Learned estimates of DFT results for known or invented materials

## IrSbSn₈ (#31)
ML-r2SCAN+rVV10 results
cohesive energy: 3.8 eV atom⁻¹

## Al₃Rh₈Ta₇ (#123)
ML-DFT-r2SCAN results
cohesive energy: 6.7 eV atom⁻¹

## ordered Tl₂Te₀.₅S₀.₅ (#119)
ML-r2SCAN+rVV10 results
cohesive energy: 2.8 eV atom⁻¹

## AgF₆HgK (#2)
ML-DFT-r2SCAN results
cohesive energy: 2.8 eV atom⁻¹

## Na7Mg2Nb8BiO19 (P2/m)
ML-DFT-r2SCAN results
cohesive energy: 5.7 eV atom⁻¹

## H₄MgRb₂ (#149)
ML-DFT-r2SCAN results
cohesive energy: 2.1 eV atom⁻¹

## NaSc₃Si₇Ta (#166)
ML-DFT-r2SCAN results
cohesive energy: 5.0 eV atom⁻¹

## Ir₅O₃₀Ta₉ (#5)
ML-DFT-r2SCAN results
cohesive energy: 6.8 eV atom⁻¹